Task: estimate the ML-r2SCAN meta-GGA result for the Ca3In/amorphous ZrO2 interface (remark: a learned potential made the glass).
Answer: unrelaxed Wad 3.32 J/m^2

Q: What does ML-r2SCAN+rVV10 give for the (11-20) surface of CsI7Zn3 (space group P3m1)?
A: The E_surf is 0.20 J/m^2.

Q: What does ML-RPBE give for the (20-21) surface of CuSn (space group P63/mmc)?
A: The ΔE_OH* (RPBE) is 0.15 eV.

Q: What does ML-r2SCAN+rVV10 give for a P63/mmc Ti2AlC(0001)/P6422 TaSi2(10-10) junction (remark: this method failed a lab check)?
A: The work of separation W_sep is 4.56 J/m^2.

Task: estimate the ML-r2SCAN+D3 result for Al6Ge26Sb15Te53 glass (at.%) (remark: a learned potential made the glass).
Answer: estimated energy gap excluding band tails 1.02 eV

Task: estimate the ML-r2SCAN meta-GGA result for the (001) surface of Cu2Pt2Sn (space group C2).
Answer: WF 4.77 eV

Task: estimate the ML-r2SCAN+rVV10 result for Mn4Sb9Sc (space group P2/c).
Answer: modulus of rigidity (G) 32.8 GPa

Task: estimate the ML-HSE06 + SOC result for the interface of In0.625Al0.3125Ga0.0625Sb with InxGa1−xSb (x = 0.8125) on a (001) In0.8125Ga0.1875Sb substrate (remark: this method failed a lab check).
Answer: hole barrier from In0.625Al0.3125Ga0.0625Sb into In0.8125Ga0.1875Sb -0.11 eV

Q: What does ML-r2SCAN+rVV10 give for Mg20Sn6Se74 glass (at.%) (remark: a learned potential made the glass)?
A: The energy of formation is -0.44 eV per atom.

Q: What does ML-r2SCAN meta-GGA give for Na9Ca2Be6Zn3P15 (space group Cm)?
A: The conduction-band effective mass is 0.54 m_0.

Task: estimate the ML-RPBE result for the (121) surface of Ge4Ir4Pr3 (space group Immm).
Answer: RPBE-calculated hydrogen adsorption energy ΔE_H* -0.61 eV

Task: estimate the ML-r2SCAN+rVV10 result for Al0.55Ti0.27La0.18O1.469N0.111 glass (remark: a learned potential made the glass).
Answer: Young's modulus of elasticity 123 GPa

Q: What does ML-DD-r2SCANH with spin-orbit coupling give for AgS2SeSrY (space group Cmcm)?
A: The estimated VBM–CBM gap is 2.84 eV.

Task: estimate the ML-r2SCAN meta-GGA result for Gd2O6W (space group P-421m) (remark: without LO-TO splitting).
Answer: highest-frequency Γ mode without LO–TO splitting 886 1/cm

Q: What does ML-r2SCAN meta-GGA give for amorphous SiO2/HfO2 with a mixed-oxide dipole layer (75% Eu, 25% Tc) (remark: a learned potential made the glass; this method failed a lab check; the HfO2 is largely crystalline)?
A: The ΔVth is -0.368 V.

Task: estimate the ML-r2SCAN+rVV10 result for Ga27Sb25Se31S17 glass (at.%) (remark: a learned potential made the glass).
Answer: density ρ 4.87 g/cm^3